Source of all values: a machine-learned model estimating the named method's output, not calculations or measurements. Some random noise has been added.

Within estimated r2SCAN+rVV10, the relaxed separation energy per unit area for In(101) on MgB2(10-11) (aluminium diboride structure) with a sheet density of 3.0e14 H atoms per cm² between them (remark: this method has passed no lab check, and failed one on pairs that react) comes to 1.1 J/m^2.
Property: segregation energy (energy change on moving the dopant from inside the semiconductor to its most stable interface site); system: Sn (white tin) on Ge(001) with Al at an interstitial site at the interface (remark: an idealized interface); estimated r2SCAN meta-GGA value: about -2.3 eV.
If you need the segregation energy (dopant energy at the best interface site minus that inside the semiconductor) for the In-on-Si substitution at the interface of YGa6 (relaxed from COD 1523759) on Si(001) (remark: an idealized interface), estimated r2SCAN meta-GGA gives -2.0 eV.
The entry for Ca on Si's site next to P on Si's site in diamond cubic Si (Fd-3m) records the estimated HSE06 hybrid DFT pairing energy for neutral pair from neutral constituents (energy released on pairing) as about 2.5 eV.
The predicted relaxed separation work for the W(110)-on-TiC(001) (rock salt structure) interface carrying 13.1 S atoms per square nanometre (remark: this method has passed no lab check, and failed one on pairs that react), using estimated r2SCAN+rVV10, is about 1.5 J/m^2.
Estimated HSE06 hybrid DFT binding energy of the complex (neutral defects, energy cost of separating the pair) for interstitial Cl complexed with interstitial S in gallium(III) antimonide (GaSb): 0.9 eV.
The interfacial work of separation for MoO2(010) (tugarinovite structure) covered first with Ti at an areal density of 4.3 nm^-2 and then with Nb(110) (remark: this method has passed no lab check, and failed one on pairs that react), according to estimated r2SCAN+rVV10, is about 4.6 J/m^2.
In estimated HSE06 hybrid DFT, the complex binding energy (neutral pair from neutral constituents, energy released on pairing) associated with interstitial Cu next to interstitial Ni in wurtzite GaN (P63mc) is 1.92 eV.
For 1L-MoS2 in which the Mo vacancy has captured an added Ti atom on top of the layer, the binding energy (neutral pair relative to its separate neutral parts, positive if bound) at the estimated HSE06 hybrid DFT level of theory is about 7.05 eV.
The table lists the estimated r2SCAN meta-GGA segregation energy (negative when the best interface site is more stable than a site inside the semiconductor) for a single Zr interstitial placed at the Hf5Ge3-on-Si(110) interface (remark: an idealized interface) as about -3.2 eV.
